Surrogate-model predictions

wurtzite BeO in P63mc, C on Be's site next to N on O's site / estimated HSE06 (remark: shallow levels aren't counted) / charge-state transition level (3-/1-) referenced to the VBM 8.07 eV
ZrHfO4 in Pc, V_Hf-La_Zr complex, ordered alloy / estimated HSE06 / pair binding energy for Fermi level in the middle of the gap (positive if bound) -0.1 eV
monoclinic Ga2O3, Ta_Ga-Ba_Ga complex / ML-predicted HSE06 / pair binding energy for neutral defects (positive if bound) 3.13 eV
SiC in P6_3mc, Ni–vacancy pair moving on the C sublattice, 4H, charge state -2 / ML-estimated r2SCAN / migration barrier 4.11 eV